Machine-learning estimates, not calculations

We ran ML-predicted r2SCAN on the 0 state of interstitially diffusing C in HfO2 (polar orthorhombic) and found that its migration barrier is 1.43 eV.